{"compound": "Ag₂ThRb₂Po₄", "space_group": "C222", "method": "ML-r2SCAN+rVV10", "cohesive energy of the solid [eV atom⁻¹]": 3.4}
{"compound": "Ru₄Co₄O₁₁", "space_group": "Pm", "method": "ML-r2SCAN", "cohesive energy of the solid [eV atom⁻¹]": 5.0}
{"compound": "In₂AlMg₃Y₂Sb₇", "space_group": "R3m", "method": "ML-r2SCAN", "cohesive energy of the solid [eV atom⁻¹]": 3.2}
{"compound": "ZnSi₃Ge₂Te₂", "space_group": "C2", "method": "ML-r2SCAN+rVV10", "cohesive energy of the solid [eV atom⁻¹]": 3.6}
{"compound": "PdNb₄Si₃", "space_group": "P3m1", "method": "ML-r2SCAN", "cohesive energy of the solid [eV atom⁻¹]": 6.1}
{"compound": "HgPF₆Br", "space_group": "P1", "method": "ML-r2SCAN+rVV10", "cohesive energy of the solid [eV atom⁻¹]": 3.5}
{"compound": "Zn₂Pt₃Mn", "space_group": "P4/mmm", "method": "ML-r2SCAN", "cohesive energy of the solid [eV atom⁻¹]": 4.5}
{"compound": "PdAg₂NO₂", "space_group": "Imm2", "method": "ML-r2SCAN", "cohesive energy of the solid [eV atom⁻¹]": 3.4}
{"compound": "Gd₂BI₂", "space_group": "P2/m", "method": "ML-r2SCAN+rVV10", "cohesive energy of the solid [eV atom⁻¹]": 4.7}
{"compound": "Pt6Co2Al", "space_group": "I4/mmm", "method": "ML-r2SCAN", "cohesive energy of the solid [eV atom⁻¹]": 5.6}
{"compound": "HfSiTe₃Se", "space_group": "Cmc2₁", "method": "ML-r2SCAN+rVV10", "cohesive energy of the solid [eV atom⁻¹]": 4.2}
{"compound": "Ag₂IrSc₃", "space_group": "Cmmm", "method": "ML-r2SCAN", "cohesive energy of the solid [eV atom⁻¹]": 4.7}
{"compound": "URbLiCl₆", "space_group": "P-31c", "method": "ML-r2SCAN+rVV10", "cohesive energy of the solid [eV atom⁻¹]": 4.0}
{"compound": "VP₂Se₆", "space_group": "R3", "method": "ML-r2SCAN+rVV10", "cohesive energy of the solid [eV atom⁻¹]": 3.5}
{"compound": "Ba16Li7Pt7Au", "space_group": "R3m", "method": "ML-r2SCAN+rVV10", "cohesive energy of the solid [eV atom⁻¹]": 3.6}
{"compound": "EuTcO5", "space_group": "P4/nmm", "method": "ML-r2SCAN", "cohesive energy of the solid [eV atom⁻¹]": 5.3}
{"compound": "Ni₃Ge₂Bi₅As₃Pt", "space_group": "P-3m1", "method": "ML-r2SCAN+rVV10", "cohesive energy of the solid [eV atom⁻¹]": 3.7}
{"compound": "WNb₂Y₄O₁₂", "space_group": "R3m", "method": "ML-r2SCAN+rVV10", "cohesive energy of the solid [eV atom⁻¹]": 7.2}
{"compound": "CaCdTe2", "space_group": "R-3m", "method": "ML-r2SCAN+rVV10", "cohesive energy of the solid [eV atom⁻¹]": 3.3}
{"compound": "W₂Sc₃Si₄", "space_group": "Immm", "method": "ML-r2SCAN", "cohesive energy of the solid [eV atom⁻¹]": 5.8}
{"compound": "Al₂Mn₅Si", "space_group": "I4/mmm", "method": "ML-r2SCAN", "cohesive energy of the solid [eV atom⁻¹]": 3.8}
{"compound": "Sn₅Sc₃", "space_group": "Fddd", "method": "ML-r2SCAN", "cohesive energy of the solid [eV atom⁻¹]": 4.0}
{"compound": "Sn₃Te₂Br₂", "space_group": "C2/m", "method": "ML-r2SCAN+rVV10", "cohesive energy of the solid [eV atom⁻¹]": 3.1}
{"compound": "Pd₄Ca₃P₄", "space_group": "Immm", "method": "ML-r2SCAN", "cohesive energy of the solid [eV atom⁻¹]": 4.3}